Estimates for ideal, clean interfaces

Calculations on Pm-3m TbMg(100) on P-31m PbSb2O6(10-12) with surrogate r²SCAN+rVV10 (remark: this method failed a lab check: work of separation) yield an ideal work of separation (W_sep) of 4.33 J/m2. Calculations on Cu₃Au(100)/TaMoN(001) with surrogate r²SCAN+rVV10 yield an ideal work of separation (W_sep) of 2.09 J/m2. Calculations on HfC(100)/Th₃N₄(0001) with surrogate r²SCAN+rVV10 (remark: this method failed a lab check: work of separation) yield an ideal work of separation (W_sep) of 1.72 J/m2. Calculations on LaNi₂(100)/Cu(110) with surrogate r²SCAN+rVV10 yield an ideal work of separation (W_sep) of 3.06 J/m2. With surrogate r²SCAN+rVV10, we obtain for KMgF₃(110)/Mg₃Sb₂(0001) an ideal work of separation (W_sep) of 0.81 J/m2. With surrogate r²SCAN+rVV10, we obtain for ScAs(100)/Pr₂O₂S(01-11) (remark: this method failed a lab check: work of separation) an ideal work of separation (W_sep) of 1.08 J/m2. Calculations on P6/mmm LaGa2(10-11) on Pm-3m ThRh3(100) with surrogate r²SCAN+rVV10 yield an ideal work of separation (W_sep) of 3.9 J/m2. With surrogate r²SCAN+rVV10, we obtain for Ca(111) on WSi-ended W5Si3(110) (W5Si3 structure) (remark: this method has passed no lab check, and failed one on pairs that react) a separation work of 2.49 J/m2.